{"compound": "Li2O", "space_group": "Fm-3m", "system": "Mg on Li's site, in the growth that favours it most", "method": "ML-r²SCAN with HSE06 band edges", "remark": "further charges may be stable", "defect formation energy E^f for a mid-gap Fermi level [eV]": 0.29}
{"compound": "barium selenide", "space_group": "Fm3̄m", "system": "O incorporated on the Se sublattice, in the growth limit that most favours this defect", "method": "ML-r²SCAN+rVV10 with HSE06 band edges", "remark": "further charges may be stable", "defect formation energy E^f for a mid-gap Fermi level [eV]": 1.16}
{"compound": "GeHfTe₄", "space_group": "Cmc2₁", "system": "I incorporated on the Te sublattice, in the growth limit that most favours this defect", "method": "ML-r²SCAN+rVV10 with HSE06 band edges", "remark": "further charges may be stable", "defect formation energy E^f for a mid-gap Fermi level [eV]": 1.20}
{"compound": "antimony triselenide", "space_group": "Pnma", "system": "Co incorporated on the Sb sublattice, in the growth limit that most favours this defect", "method": "ML-r²SCAN+rVV10 with HSE06 band edges", "remark": "further charges may be stable", "defect formation energy E^f for a mid-gap Fermi level [eV]": 0.95}
{"compound": "Ga2GeSe", "space_group": "I-42d", "system": "Zn on Ga's site, in the growth that favours it most", "method": "ML-r²SCAN with HSE06 band edges", "remark": "further charges may be stable", "defect formation energy E^f for a mid-gap Fermi level [eV]": 0.70}
{"compound": "Cu2HfTi2O7", "space_group": "C2/m", "system": "Cu vacancy", "method": "an ML model of the study of a defect (r²SCAN, against HSE06's band edges)", "remark": "further charges may be stable", "E_form (mid-gap Fermi level, growth conditions favoring the defect) [eV]": 0.17}
{"compound": "B₄F₂Nd₄O₁₁", "space_group": "C2/c", "system": "S incorporated on the F sublattice, in the growth limit that most favours this defect", "method": "ML-r²SCAN with HSE06 band edges", "remark": "further charges may be stable", "defect formation energy E^f for a mid-gap Fermi level [eV]": 2.11}
{"compound": "ordered In₀.₁₂₅Ga₀.₈₇₅As", "space_group": "F4̄3m", "system": "Au interstitial defect", "method": "an ML model of the study of a defect (r²SCAN, against HSE06's band edges)", "remark": "further charges may be stable", "E_form (mid-gap Fermi level, growth conditions favoring the defect) [eV]": 1.88}
{"compound": "Cu₂Se₃Si", "space_group": "P2₁/c", "system": "H interstitial defect", "method": "an ML model of the study of a defect (r²SCAN+rVV10, against HSE06's band edges)", "remark": "further charges may be stable", "E_form (mid-gap Fermi level, growth conditions favoring the defect) [eV]": 1.27}
{"compound": "Y3IrO6", "space_group": "R-3", "system": "As on O's site, in the growth that favours it most", "method": "ML-r²SCAN with HSE06 band edges", "remark": "further charges may be stable", "defect formation energy E^f for a mid-gap Fermi level [eV]": 5.26}
{"compound": "Br₂Ca₃O₄Te", "space_group": "Amm2", "system": "Gd incorporated on the Te sublattice, in the growth limit that most favours this defect", "method": "ML-r²SCAN+rVV10 with HSE06 band edges", "remark": "further charges may be stable", "defect formation energy E^f for a mid-gap Fermi level [eV]": 1.57}
{"compound": "scheelite calcium tungstate", "system": "Cl interstitial defect", "method": "an ML model of the study of a defect (r²SCAN, against HSE06's band edges)", "remark": "further charges may be stable", "E_form (mid-gap Fermi level, growth conditions favoring the defect) [eV]": 4.10}
{"compound": "Be₂HgTe₅Zn₂", "space_group": "I4̄m2", "system": "Na interstitial defect", "method": "an ML model of the study of a defect (r²SCAN+rVV10, against HSE06's band edges)", "remark": "further charges may be stable", "E_form (mid-gap Fermi level, growth conditions favoring the defect) [eV]": 1.73}
{"compound": "ordered Ga₀.₅In₀.₅As", "space_group": "P4̄m2", "system": "As-on-Ga antisite defect, in the growth limit that most favours this defect", "method": "ML-r²SCAN with HSE06 band edges", "remark": "further charges may be stable", "defect formation energy E^f for a mid-gap Fermi level [eV]": 1.18}
{"compound": "O₂ScSeY", "space_group": "Cmc2₁", "system": "Se-on-Sc antisite defect, in the growth limit that most favours this defect", "method": "ML-r²SCAN with HSE06 band edges", "remark": "further charges may be stable", "defect formation energy E^f for a mid-gap Fermi level [eV]": 3.14}
{"compound": "wurtz-kesterite Ag₂S₄SiZn", "system": "H interstitial defect, in the growth limit that most favours this defect", "method": "ML-r²SCAN with HSE06 band edges", "remark": "further charges may be stable", "defect formation energy E^f for a mid-gap Fermi level [eV]": 1.68}